According to ML-DFT-r2SCAN, GdWB₄ (gadolinium tungsten boride) (space group Pbam, no. 55) has a C66 of 218.0 GPa.
At the ML-r2SCAN+U level, Fe₂LiO₁₂V₃ (space group R-3, no. 148) shows a largest atomic magnetic moment of 3.55 μB.
According to ML-DFT-r2SCAN, Ca₂CeTiO₆ (calcium cerium titanium oxide) (space group P2₁/c, no. 14) (at a temperature of 300 K) has a median group velocity vg of the heat carriers of 3.34 km s⁻¹.
At the ML-DFT-r2SCAN level, La2Cr3P6Ru13 (space group P1) shows a reflectance at a wavelength of 550 nm of 56.4 %.
At the ML-r2SCAN shifted to the HSE06 gap + SOC level, ordered CdBr₁.₅Cl₀.₅ (space group C2/m, no. 12) shows an optical birefringence (λ → ∞) of 0.034.
At the ML-DFT-r2SCAN level, the Ru-Rh-Pt compound Ru₄Rh₉Pt₇ (space group Pm, no. 6) shows a Fermi-level spin polarization magnitude of 1.4 %.
At the ML-DFT-r2SCAN level, CsNbF₆ (cesium niobium fluoride) (space group R-3, no. 148) shows a largest gap in the vibrational density of states (VDOS) of 233 cm^-1.
According to ML-DFT-HSE06, Sr₃Bi₂O₆ (strontium bismuth oxide) (space group I4/mmm, no. 139) has a birefringence Δn of 0.234.
At the ML-r2SCAN shifted to the HSE06 gap level, Al₃Am₂O₁₆Rb₄Ta (space group R-3, no. 148) shows an index of refraction at 589 nm for light polarized perpendicular to the c-axis of 2.06.
According to ML-DFT-r2SCAN, the Mn-Pd-In compound MnPd₃In₂ (space group P-3m1, no. 164) has a reflectance at a wavelength of 650 nm of 61.0 %.
According to ML-DFT-HSE06, La₃Mg₃O₁₄Si₂Ta (space group Pc, no. 7) has a birefringence Δn of 0.029.
According to ML-DFT-r2SCAN, AuC₃Pd₈Pt₄Sn₂ (space group Pmm2, no. 25) has an imaginary dielectric function ε2 (interband only) at 3 eV of 12.2.
At the ML-DFT-HSE06 level, MgBe₂GaN₃ (magnesium beryllium gallium nitride) (space group R3m, no. 160) shows an estimated min. direct gap of 3.56 eV.
According to ML-DFT-r2SCAN, the W-Mn-Ir-Ga compound WMnIrGa (space group I-4m2, no. 119) has a C11 of 315 GPa.
According to ML-DFT-r2SCAN, MgZn4S5 (space group P3m1) (at 300 K) has a thermal diffusivity of the lattice of 10.3 mm²/s.
At the ML-DFT-r2SCAN level, the La-Ba-Mg compound LaBa₂Mg₆ (space group P6/mmm, no. 191) shows an imaginary dielectric function ε2 (interband only) at 3 eV of 6.33.